Estimates, from a fitted model

# ML-estimated bandgap [eV]; ML-estimated volume per atom [Å^3]
Fe4Cu3Cl15 is 1.8, 23
Cs0.2Rb2.8Bi2Cl9 is 3.1, 32
Fe0.98Cr0.02Se is 0.9, 19.2
CuGa0.4In0.6Te2 (space group I-42d) is 1.1, 28
Cs2AgBi0.57Sb0.43Br6 is 2.1, 36
KYZn2Br2O3 is 5.2, 22
Rb3Ta2AgO12 is 2.4, 16.8
Ge0.02Pb0.98Se is 0.23, 29
In0.7Ga0.3Sb0.24As0.76 is 0.40, 28
Cu2Ga0.04Ge0.96Se3 is 1.1, 22
ScAlTe3 (space group Cmc2_1, No. 36) is 1.1, 31
Al0.38Ga0.62P is 2.4, 20
Sn0.1Ge0.9Se is 1.1, 24
Hg7.5P0.05As3.95Cl6 is 1.8, 26
K3Sb0.94As0.06 is 1.0, 42
In4PbS7 is 1.8, 23
Al0.64In0.13Ga0.2231Cr0.0069N is 3.9, 11.2
ErInSSeO is 1.9, 21
ordered K0.5Na1.5Se is 2.5, 27
Ho2CdO4 is 4.0, 14.7
K0.85Tl0.15NdS2 is 3.1, 28
ScInS3 is 2.1, 23
BaAgSeF (space group P4/nmm) is 2.5, 22
Rb2Ga3CuSe6 is 1.7, 27